{"compound": "SnOS", "space_group": "I4/m", "method": "ML-r2SCAN", "low-frequency dielectric constant": 9.8}
{"compound": "InAs₁₋ₓPₓ (x = 0.625)/In₀.₀₆₂₅Al₀.₆₈₇₅Ga₀.₂₅Sb heterojunction (substrate: In₀.₃₇₅Ga₀.₆₂₅As(001))", "method": "ML-HSE06+SOC", "remark": "this method failed a lab check", "conduction band offset E_c(In₀.₀₆₂₅Al₀.₆₈₇₅Ga₀.₂₅Sb) − E_c(InAs₀.₃₇₅P₀.₆₂₅) [eV]": 0.65}
{"compound": "Ba4MgV8O22", "space_group": "P2221", "method": "ML-r2SCAN", "high-frequency dielectric constant": 4.15}
{"compound": "AlSnAsPb5O8", "space_group": "P-1", "method": "ML-r2SCAN", "shear modulus G [GPa]": 14.9}
{"compound": "single-layer GeS supported on TiTe₂", "method": "ML-r2SCAN+rVV10", "W_ad (unrelaxed) [J m⁻²]": 0.30}
{"compound": "single-layer WSSe (S side down) supported on CoSi₂(110)", "method": "ML-r2SCAN+rVV10 with HSE06 band edges", "remark": "this method failed a lab check", "barrier height Φ_Bn [eV]": 0.58}
{"compound": "melt-quenched amorphous As₉Ge₆Se₈₅", "method": "ML-r2SCAN+rVV10", "remark": "a learned potential made the glass", "mass per unit volume [g/cm³]": 4.23}
{"compound": "amorphous S59Hf24Al10In7 oxide", "method": "ML-r2SCAN+rVV10", "remark": "a learned potential made the glass", "tensile modulus [GPa]": 60}